Neural-network predictions (not calculations)

[ML-r²SCAN + SOC] monoclinic UAc2As2N2 (C2/m, monoclinic): valence-band spin-splitting strength α_v = 0.0000 eV Å
[ML-r²SCAN + SOC] Sr5As4 (Cmce): valence-band spin-splitting strength α_v = 0.0000 eV Å
[ML-r²SCAN + SOC] triclinic C12H18Cl8O2 (P-1, triclinic): valence-band spin-splitting strength α_v = 0.0000 eV Å
[ML-r²SCAN + SOC] orthorhombic CoO(OH) (cobalt(III) oxyhydroxide) (Pnma, orthorhombic): valence-band spin-splitting strength α_v = 0.0000 eV Å
[ML-r²SCAN + SOC] tetragonal NiAgF4 (I4/mcm, tetragonal): valence-band spin-splitting strength α_v = 0.0000 eV Å
[ML-r²SCAN + SOC] HfTiAg4Te2S4 (P-421m): valence-band spin-splitting strength α_v = 0.1880 eV Å
[ML-r²SCAN + SOC] tetragonal BiBa4Te2Br (I4/mmm, tetragonal): valence-band spin-splitting strength α_v = 0.0000 eV Å
[ML-r²SCAN + SOC] Sr3Te2O (I4/mmm): valence-band spin-splitting strength α_v = 0.0000 eV Å
[ML-r²SCAN + SOC] tetragonal In2Sr2BaO6 (I4/mmm, tetragonal): valence-band spin-splitting strength α_v = 0.0000 eV Å
[ML-r²SCAN + SOC] monoclinic B4H6O4 (P21/c, monoclinic): valence-band spin-splitting strength α_v = 0.0000 eV Å
[ML-r²SCAN + SOC] orthorhombic HgBiKS3 (Cmcm, orthorhombic): valence-band spin-splitting strength α_v = 0.0000 eV Å
[ML-r²SCAN + SOC] cubic LiCl (lithium chloride) (Fm-3m, cubic): valence-band spin-splitting strength α_v = 0.0000 eV Å